Estimates, from a fitted model

For each compound: ML-estimated ion-clamped dielectric constant; ML-estimated elastic modulus E [GPa]; ML-estimated bulk modulus B [GPa]; ML-estimated melting point [K]
Ge0.39Y0.61O1.9, 3.33, 136, 119, 2019
Ag2 S1 Se3 Sn1 Zn1, 7.2, 43.5, 47.6, 1123
Cs4Ru2OF10, 2.59, 25.1, 21.7, 837
SCl4, 3.73, 10.9, 7.4, 254
La3Sb5O12 (I-43m), 4.31, 80, 57, 1397
TlCl3 (thallium trichloride), 3.59, 16.0, 12.9, 437
Cr1 Hg1 Mn3 O7, 5.7, 146, 153, 1583
MnBi0.24Sb1.76Te4, 30.0, 43.6, 30.5, 893